Note: every value here is a machine-learned estimate of the named method's result; none was calculated or measured. Some random noise has been added.

The entry for a layer of Cu(111) on a substrate of CaO(001) with 5.0 atoms of N per square nanometre sandwiched between them (remark: this method failed a lab check: a work of adhesion's change between two substrates) records the ML-estimated r2SCAN+rVV10 interfacial work of separation (both surfaces relaxed, impurity retained by the one that binds it more strongly) as 0.4 J/m^2.
We report the ML-estimated r2SCAN+rVV10 work of separation for an interface holding 1.4e15 atoms/cm² of H between Sn(100) and Sc-terminated ScB₂(0001) (remark: this method has passed no lab check, and failed one on pairs that react) as about 0.9 J/m^2.
The ML-estimated r2SCAN+rVV10 relaxed interfacial work of separation for the CuAu(101)/Zr-terminated ZrB₂(0001) interface with a sheet density of 1.2e15 H atoms per cm² (remark: this method has passed no lab check, and failed one on pairs that react) is about 1.9 J/m^2.
When Cu(111)/TaN-terminated ε-TaN-type TaN(11-21) with 12.9 atoms/nm² of Cl between film and substrate (remark: this method has passed no lab check, and failed one on pairs that react) is treated with ML-estimated r2SCAN+rVV10, the work of separation is 2.0 J/m^2.
We report the ML-estimated DFT-r2SCAN impurity-modified work of separation for the RuAl(110)/bixbyite-type In₂O₃(110) interface after the addition of an amount of F equivalent to 0.58 ML (remark: not checked against measurements) as about 1.1 J/m^2.
Applied to a layer of Cr(110) on a substrate of rock salt-type TaN(110) with a sheet density of 9.8e14 H atoms per cm² sandwiched between them (remark: not checked against measurements), ML-estimated DFT-r2SCAN gives the relaxed film-substrate work of separation as about 3.0 J/m^2.
Checked the ML-estimated DFT-r2SCAN work of separation (relaxed, with the impurity staying on whichever surface gives the lower energy) for the Ir(111)/VN(001) interface with an amount of Al equivalent to 0.21 ML (remark: not checked against measurements) and got 1.4 J/m^2.
Here the relaxed adhesion energy (work per area to split the interface, minimized over which surface keeps the impurity) for Cr(110) on Na₂O(111) with a sheet density of 2.9e14 P atoms per cm² where the two meet (remark: not checked against measurements) is given by ML-estimated DFT-r2SCAN as 0.5 J/m^2.
